Estimates, from a fitted model

ML-estimated enthalpy of formation from the elements [eV per atom]:
TaZr$_{1.4}$Cr$_{0.6}$ intermetallic = -0.04
zinc molybdenum selenide ZnMoSe$_{4}$ = -0.49
CuFePd$_{6}$ intermetallic = -0.12
TmOF = -4.23
Sc$_{2}$TiAl intermetallic = -0.33
rubidium neodymium silver fluoride Rb$_{2}$NdAgF$_{6}$ = -3.10
chromium boride Cr$_{3}$B$_{2}$ = -0.38
Li$_{2}$TeH$_{2}$O$_{5}$ = -1.56
SrAl intermetallic = -0.24
Se$_{3}$Pd$_{4}$ = -0.31
SrCo$_{2}$ intermetallic = 0.11
sodium iodide Na$_{2}$I = -0.95
PRu2Br9 = -0.47
Cc LiH3SO5 = -1.52
Fe$_{3}$W intermetallic = 0.04
MnNiBrF$_{9}$ = -1.79
barium cerium sulfide BaCeS$_{3}$ = -2.29
magnesium iron oxide Mg$_{0.48}$Fe$_{0.52}$O = -2.26
lanthanum gallium cobalt oxide La$_{0.97}$Ga$_{0.03}$CoO$_{2.992}$ (R$\bar{3}$c) = -2.56
sodium europium oxide NaEuO$_{2}$ = -2.81
zirconium erbium oxide ZrEr$_{2}$O$_{5}$ = -3.88
rhenium iridium oxide Re$_{2}$Ir$_{3}$O$_{15}$ = -1.01
Rh$_{2}$(MoO$_{4}$)$_{3}$ = -1.61
potassium selenide K$_{2}$Se$_{5}$ = -0.63
Si$_{2}$CrCo = -0.37
chromium cobalt oxide CrCoO$_{2}$ = -1.76
cobalt tin indium selenide Co$_{3}$Sn$_{0.5}$In$_{1.5}$Se$_{2}$ = -0.29
Li$_{3}$Al$_{3}$Cd$_{2}$P$_{2}$O$_{13}$ = -2.71
potassium rubidium indium fluoride K$_{2}$Rb$_{3}$InF$_{8}$ = -2.98
InTl intermetallic = -0.03
R-3 TlBr3 = -0.56
LaHf3Ti6Al2 = -0.18